Learned estimates of DFT results

ML-HSE06 run on Sr2Ca4Cu3Si6O21 in No. 113 finished: real part of the refractive index = 1.69
ML-r²SCAN, of the electrons alone, at long wavelengths run on Cd3BeSe4 in No. 121 finished: real part of the refractive index = 2.52
ML-HSE06 run on Pb(AsO4)F in No. 62 finished: real part of the refractive index = 1.83
ML-r²SCAN, of the electrons alone, at long wavelengths run on Er3In5Ru2O16 in P63cm finished: real part of the refractive index = 2.35
ML-HSE06 run on ZnTiSe3 in No. 53 finished: real part of the refractive index = 3.14
ML-HSE06 run on MnFeMo(AsO4)3 in No. 161 finished: real part of the refractive index = 1.94
ML-r²SCANh, of the electrons alone, at long wavelengths run on ScSbSeS2 in No. 62 finished: real part of the refractive index = 2.98
ML-HSE06 run on Gd2IrO5 in No. 4 finished: real part of the refractive index = 2.33
ML-HSE06 run on Zn3As2Se4S2 in No. 43 finished: real part of the refractive index = 2.61
ML-HSE06 run on Sr2Ti11O24 in No. 1 finished: real part of the refractive index = 2.17
ML-r²SCANh, of the electrons alone, at long wavelengths run on Y2Ti3O9 in No. 107 finished: real part of the refractive index = 2.23
ML-r²SCAN0, of the electrons alone, at long wavelengths run on Ba3Sc4S9 in No. 166 finished: real part of the refractive index = 2.36
ML-HSE06, of the electrons alone, at long wavelengths run on Cs8(NO2)(N3)7 in No. 101 finished: real part of the refractive index = 1.568
ML-HSE06 run on Li2SiS3 in No. 36 finished: real part of the refractive index = 1.99
ML-HSE06 run on Ta12CrO33 in No. 5 finished: real part of the refractive index = 2.10
ML-HSE06 run on La3B2N5 in No. 216 finished: real part of the refractive index = 2.52
ML-HSE06 run on Ag2HfF6 in No. 136 finished: real part of the refractive index = 1.513
ML-HSE06 run on PtAs2O6 in Pmna finished: real part of the refractive index = 1.82
ML-r2SCAN run on CsHSO4 (caesium hydrogen sulfate) in No. 14 finished: real part of the refractive index = 1.512
ML-r2SCAN run on Ca3P2O8 in R-3m finished: real part of the refractive index = 1.75
ML-r2SCAN run on NaSr3NbO6 in No. 167 finished: real part of the refractive index = 1.95
ML-r2SCAN run on Ba3Y4Cd3Cl4O10 in No. 5 finished: real part of the refractive index = 1.94
ML-HSE06 run on K2TeO3 (potassium tellurate(IV)) in No. 14 finished: real part of the refractive index = 1.648
ML-HSE06 run on La3MnInS7 in No. 173 finished: real part of the refractive index = 2.50
ML-HSE06 run on BaSr2UO6 in No. 2 finished: real part of the refractive index = 1.88
ML-r²SCAN and PBEsol+U run on GaCr3TiS8 in No. 160 finished: real part of the refractive index = 3.38
ML-HSE06 run on Cd2CrS4 in No. 62 finished: real part of the refractive index = 2.62
ML-r2SCAN run on YNb3AgBrO12 in No. 38 finished: real part of the refractive index = 2.32
ML-r2SCAN run on CsAlF4 (caesium tetrafluoroaluminate) in No. 127 finished: real part of the refractive index = 1.456
ML-r2SCAN run on Ge(AsO4)F in Pnma finished: real part of the refractive index = 1.76
ML-r²SCAN and r²SCAN+rVV10 run on LuTeCl in No. 12 finished: real part of the refractive index = 2.32
ML-HSE06 run on CuNi(MoO4)2 in C2/m finished: real part of the refractive index = 2.04